These calculated values have been blurred a little, so none is exact

HfZrO4 (Pc), La on Hf's site next to Mg on Hf's site, an ordered alloy
functional: approximate hybrid DFT (HSE06)
remark: the host may rearrange around Mg_Hf(0)
binding energy (positive if they attract) (La_Hf(-1) + Mg_Hf(0) → La_Hf–Mg_Hf(-1)): 1.61 eV

diamond cubic Si (Fd-3m), B on Si's site next to interstitial Na
functional: approximate hybrid DFT (HSE06)
binding energy (positive if they attract) (between neutral defects): 0.98 eV

4H-silicon carbide (P6_3mc, hexagonal), defect pair of the oxygen interstitial and a scandium atom occupying a silicon lattice site
functional: approximate hybrid DFT (HSE06)
binding energy (positive if they attract) (Sc_Si(-1) + O_i(-2) → Sc_Si–O_i(-3)): 0.06 eV

monoclinic gallium oxide, defect pair of a nitrogen atom occupying an oxygen lattice site and an aluminum atom occupying a gallium lattice site
functional: approximate hybrid DFT (HSE06)
remark: Al_Ga–N_O(+4) has rearranged away from the named sites; the host may rearrange around Al_Ga–N_O(+4)
binding energy (positive if they attract) (Al_Ga(0) + N_O(+4) → Al_Ga–N_O(+4)): -0.02 eV

monoclinic hafnium oxide (P2_1/c, monoclinic), defect pair of the nitrogen interstitial and a sulfur atom occupying an oxygen lattice site
functional: approximate hybrid DFT (HSE06)
remark: S_O–N_i(-3) may not be converged; S_O–N_i can rearrange into a lower defect; N_i(-3) can rearrange into a lower defect; the host may rearrange around N_i(-3); N_i can rearrange into a lower defect; a level of S_O–N_i may be missing
binding energy (positive if they attract) (S_O(0) + N_i(-3) → S_O–N_i(-3)): 0.47 eV

aluminum nitride, defect pair of a nitrogen-site vacancy and a gallium atom occupying an aluminum lattice site
functional: approximate hybrid DFT (HSE06)
binding energy (positive if they attract) (Ga_Al(0) + v_N(+3) → Ga_Al–v_N(+3)): -0.01 eV

anatase titanium dioxide, defect pair of a fluorine atom occupying an oxygen lattice site and a fluorine atom occupying an oxygen lattice site
functional: approximate hybrid DFT (HSE06)
binding energy (positive if they attract) (Fermi level at the host's own trapped hole's level): -0.37 eV

MgO (Fm-3m), Li on Mg's site next to a vacancy of Mg
functional: approximate hybrid DFT (HSE06)
binding energy (positive if they attract) (Fermi level at mid-gap): -0.7 eV

beta-Si3N4 (P63/m), B on Si's site next to Si on N's site
functional: approximate hybrid DFT (HSE06)
remark: B_Si–Si_N can rearrange into a lower defect
binding energy (positive if they attract) (B_Si(0) + Si_N(+2) → B_Si–Si_N(+2)): 3.62 eV

diamond (carbon), defect pair of the hydrogen interstitial and substitutional nitrogen
functional: approximate hybrid DFT (HSE06)
binding energy (positive if they attract) (between neutral defects): 3.69 eV